Surrogate-model predictions

the orthorhombic Mo2C(111)/half-Heusler NdPdBi(110) interface was studied in ML-r²SCAN+rVV10 (remark: this method failed a lab check: work of separation), where its work of separation equals 2.61 J/m².
Within ML-r²SCAN+rVV10, the orthorhombic PtSi(100)/cubic PbSe(111) interface (remark: this method failed a lab check: work of separation) is found to have a work of separation of 0.95 J/m².
Au(001) on a N-terminated Ta2N(0001) substrate was studied in ML-r²SCAN+rVV10 (remark: this method has passed no lab check, and failed one on pairs that react), where its work of separation equals 1.53 J/m².
Pm-3n Nb3Au(100) on C2/m Hf2Te(001) was studied in ML-r²SCAN+rVV10, where its work of separation equals 2.16 J/m².
Within ML-r²SCAN+rVV10, the bcc V(100)/hexagonal Ru(0001) interface is found to have a work of separation of 5.21 J/m².
Within ML-r²SCAN+rVV10, the MAX-phase Ti2AlN(0001)/hexagonal Ta3AlC2(0001) interface is found to have a work of separation of 5.78 J/m².
the tetragonal Co2B(101)/hexagonal Sm(0001) interface was studied in ML-r²SCAN+rVV10, where its work of separation equals 3.65 J/m².
the hexagonal Ru(10-11)/rhombohedral Sb2Te2Se(0001) interface was studied in ML-r²SCAN+rVV10 (remark: this method failed a lab check: work of separation), where its work of separation equals 2.14 J/m².
Within ML-r²SCAN+rVV10, the hexagonal Pd2Ge(11-21)/hexagonal WN(0001) interface is found to have a work of separation of 4.34 J/m².
Within ML-r²SCAN+rVV10, the rhombohedral InF3(10-11)/orthorhombic GeAsSe(001) interface is found to have a work of separation of 0.33 J/m².
the orthorhombic RuB2(001)/tetragonal Ti5Si4(001) interface was studied in ML-r²SCAN+rVV10, where its work of separation equals 4.62 J/m².
Within ML-r²SCAN+rVV10, the cubic LuPd(110)/cubic ZnFe2O4(110) interface (remark: this method failed a lab check: work of separation) is found to have a work of separation of 3 J/m².
Within ML-r²SCAN+rVV10, P63/mmc Os(0001) on Pnma Ni2Si(001) is found to have a work of separation of 4.91 J/m².
the cubic V3Sb(111)/cubic Co2MnSi(111) interface was studied in ML-r²SCAN+rVV10, where its work of separation equals 5.35 J/m².
Within ML-r²SCAN+rVV10, P6/mmm TiB2(10-12) on Fm-3m ScSe(100) is found to have a work of separation of 2.05 J/m².
Within ML-r²SCAN+rVV10, the rhombohedral PtTe(0001)/cubic NiAl(110) interface is found to have a work of separation of 1.1 J/m².
Within ML-r²SCAN+rVV10, the rhombohedral Al2O3(0001)/cubic CsPbCl3(100) interface is found to have a work of separation of 1.09 J/m².
the cubic CaS(100)/tetragonal Cu2WS4(001) interface was studied in ML-r²SCAN+rVV10, where its work of separation equals 0.27 J/m².
Within ML-r²SCAN+rVV10, the L12 NbIr3(110)/orthorhombic perovskite NaMgF3(001) interface (remark: this method failed a lab check: work of separation) is found to have a work of separation of 1.35 J/m².
the trigonal Mg3Nb6O11(11-20)/cubic InP(110) interface was studied in ML-r²SCAN+rVV10, where its work of separation equals 1.49 J/m².
Within ML-r²SCAN+rVV10, Fd-3m LuIr2(100) on Pnma Ru2Si(001) is found to have a work of separation of 4.07 J/m².
Ce(001) on a Ti-terminated Ti3AlC2(0001) substrate was studied in ML-r²SCAN+rVV10 (remark: this method has passed no lab check, and failed one on pairs that react), where its work of separation equals 2.82 J/m².
the tetragonal Pd4S(001)/bcc Nb(110) interface was studied in ML-r²SCAN+rVV10, where its work of separation equals 4.39 J/m².
Pnma ZrPtGe(001) on R3c Ag3AsS3(11-20) was studied in ML-r²SCAN+rVV10 (remark: this method failed a lab check: work of separation), where its work of separation equals 1.79 J/m².